Ca1 Sr1 Zn1 (Pbca) was studied in ML-r2SCAN meta-GGA, where its λ × ρ0 equals 28.7 ×10⁻¹⁶ Ω m².
Within ML-r2SCAN meta-GGA, Mg3 Mn2 Pr4 (P2/m) is found to have a λ × ρ0 of 33.0 ×10⁻¹⁶ Ω m².
Within ML-r2SCAN meta-GGA, Gd1 Ru2 (Fd-3m) is found to have a λ × ρ0 of 11.1 ×10⁻¹⁶ Ω m².
Within ML-r2SCAN meta-GGA, Ga15 Ge4 In2 La6 Ti1 (P3m1) is found to have a λ × ρ0 of 33.5 ×10⁻¹⁶ Ω m².
Within ML-r2SCAN meta-GGA, P12 Rh2 Ti1 (C2/c) is found to have a λ × ρ0 of 67 ×10⁻¹⁶ Ω m².
Au1 Co1 In8 Ir1 Na1 Ni4 (R-3m) was studied in ML-r2SCAN meta-GGA, where its λ × ρ0 equals 21.4 ×10⁻¹⁶ Ω m².
Within ML-r2SCAN meta-GGA, Ca1 Fe1 Pd6 Pt2 (P2_1) is found to have a λ × ρ0 of 17.1 ×10⁻¹⁶ Ω m².
In7 La1 Mg5 (Imm2) was studied in ML-r2SCAN meta-GGA, where its λ × ρ0 equals 16.7 ×10⁻¹⁶ Ω m².
Mg3IrZn3 (C2/m) was studied in ML-r2SCAN meta-GGA, where its λ × ρ0 equals 16.2 ×10⁻¹⁶ Ω m².
Within ML-r2SCAN+U, Cu3NiO6 (P-3m1) is found to have a λ × ρ0 of 37.3 ×10⁻¹⁶ Ω m².
Within ML-r2SCAN meta-GGA, Sn1 Ti6 Zn5 (Cmmm) is found to have a λ × ρ0 of 19.1 ×10⁻¹⁶ Ω m².
Within ML-r2SCAN meta-GGA, Ca2 Ni1 Si1 (Amm2) is found to have a λ × ρ0 of 21.0 ×10⁻¹⁶ Ω m².
C1 N1 Ti4 Zr2 (C2/m) was studied in ML-r2SCAN meta-GGA, where its λ × ρ0 equals 17.3 ×10⁻¹⁶ Ω m².
Li2 Ni1 Pd1 (I-4m2) was studied in ML-r2SCAN meta-GGA, where its λ × ρ0 equals 12.0 ×10⁻¹⁶ Ω m².
Within ML-r2SCAN meta-GGA, Li1 Ni2 Pr2 (P4/mbm) is found to have a λ × ρ0 of 18.4 ×10⁻¹⁶ Ω m².
Within ML-r2SCAN meta-GGA, As3 Hg2 Pd1 Zn2 (P6_3/mmc) is found to have a λ × ρ0 of 25.1 ×10⁻¹⁶ Ω m².
Al1 Hf1 Pd2 (Fm-3m) was studied in ML-r2SCAN meta-GGA, where its λ × ρ0 equals 11.1 ×10⁻¹⁶ Ω m².
Cu2 Mg3 Ni5 Y1 (Cmmm) was studied in ML-r2SCAN meta-GGA, where its λ × ρ0 equals 14.3 ×10⁻¹⁶ Ω m².
Al3 Pt1 Sr2 (Fmmm) was studied in ML-r2SCAN meta-GGA, where its λ × ρ0 equals 18.1 ×10⁻¹⁶ Ω m².
Within ML-r2SCAN+rVV10, Mn3SbN9 (Fm-3m) is found to have a λ × ρ0 of 39.5 ×10⁻¹⁶ Ω m².
Within ML-r2SCAN meta-GGA, Ga1 La1 Si1 Zn2 (I-4m2) is found to have a λ × ρ0 of 24.7 ×10⁻¹⁶ Ω m².
Al4 Co1 Tm1 (Pmmn) was studied in ML-r2SCAN meta-GGA, where its λ × ρ0 equals 26.5 ×10⁻¹⁶ Ω m².
Ca2 Mg1 Pt3 Si4 (P-4m2) was studied in ML-r2SCAN meta-GGA, where its λ × ρ0 equals 13.0 ×10⁻¹⁶ Ω m².
Within ML-r2SCAN meta-GGA, LaCrB4 (Pbam) is found to have a λ × ρ0 of 177 ×10⁻¹⁶ Ω m².